Estimates for ideal, clean interfaces

## orthorhombic perovskite-structured CaZrO₃ (001) with a Ga (010) overlayer
ML-r²SCAN+rVV10 results
remark: this method failed a lab check: a work of adhesion's change between two substrates
interfacial work of separation: 1 J/m²

## Li₃P (10-10) on a Cu₂CdSnTe₄ (101) substrate
ML-r²SCAN+rVV10 results
interfacial work of separation: 0.81 J/m²

## GaAs (100) on a PdS₂ (001) substrate
ML-r²SCAN+rVV10 results
interfacial work of separation: 0.52 J/m²

## NbRu (101) on a CuBSe₂ (101) substrate
ML-r²SCAN+rVV10 results
remark: this method failed a lab check: work of separation
interfacial work of separation: 2.58 J/m²

## ZrRu (110) on a Pt (111) substrate
ML-r²SCAN+rVV10 results
interfacial work of separation: 4.97 J/m²

## LaPb₃ (111) on a SrGa₂Te₄ (010) substrate
ML-r²SCAN+rVV10 results
remark: this method failed a lab check: work of separation
interfacial work of separation: 0.63 J/m²

## Au (110) on a Cd₂GeAs₄ (001) substrate
ML-r²SCAN+rVV10 results
remark: this method failed a lab check: work of separation
interfacial work of separation: 1.35 J/m²

## V (110) on a PdHg (110) substrate
ML-r²SCAN+rVV10 results
interfacial work of separation: 3.37 J/m²

## ErSb (100) on a tetragonal GeO₂ (100) substrate
ML-r²SCAN+rVV10 results
remark: this method failed a lab check: work of separation
interfacial work of separation: 1.07 J/m²

## anti-rutile-structured Ti₂N (101) with a Zr (0001) overlayer
ML-r²SCAN+rVV10 results
remark: this method has passed no lab check, and failed one on pairs that react
interfacial work of separation: 3.73 J/m²

## P42/nmc ZrO2(001) on R-3c PrAlO3(01-12)
ML-r²SCAN+rVV10 results
interfacial work of separation: 2.03 J/m²

## Gd₂BiO₂ (103) on a Ba₂BiSbO₆ (10-14) substrate
ML-r²SCAN+rVV10 results
remark: this method failed a lab check: work of separation
interfacial work of separation: 1.51 J/m²

## Sn (101) on a RbLuO₂ (0001) substrate
ML-r²SCAN+rVV10 results
remark: this method failed a lab check: work of separation
interfacial work of separation: 0.36 J/m²

## LaB₆ (111) on a LaCu₂ (0001) substrate
ML-r²SCAN+rVV10 results
interfacial work of separation: 2.09 J/m²

## Nb₅Si₃ (101) on an OsP₂ (010) substrate
ML-r²SCAN+rVV10 results
remark: this method failed a lab check: work of separation
interfacial work of separation: 3.68 J/m²

## V₃S (100) on a TaRu (101) substrate
ML-r²SCAN+rVV10 results
interfacial work of separation: 4.01 J/m²